Surrogate-model predictions

formula, system, functional, result
baddeleyite-type HfO2, W at a site normally held by Hf and substitutional Mo on the Hf site on neighbouring sites, estimated HSE06, stabilization energy of the pair in Mo_Hf(-1) + W_Hf(-1) → Mo_Hf–W_Hf(-2) 0.02 eV
zinc-blende SiC, nearest-neighbor pair of the C vacancy and Se replacing a Si atom, ML-HSE06, fixed-charge binding energy for Se_Si(+1) + v_C(+1) → Se_Si–v_C(+2) 2.21 eV
alpha-Al2O3, substitutional As on the O site with a single Ca atom replacing Al as its nearest neighbour, estimated HSE06, "energy lowering upon pairing, As_O(+1) + Ca_Al(-1) → As_O–Ca_Al(0) 1.07 eV"
wurtzite GaN, Nb on Ga's site next to Sc on Ga's site, ML-estimated HSE06, binding energy of the +1 complex 0.24 eV